an As2HgSr2(110) slab (Cmc2_1) (from the bulk band edges) was studied in ML-r2SCAN+rVV10, where its ionization energy equals 3.47 eV. a CuF4Zn(010) slab (C2/c) (from the bulk band edges) was studied in ML-DFT-r2SCAN, where its ionization energy equals 8.21 eV.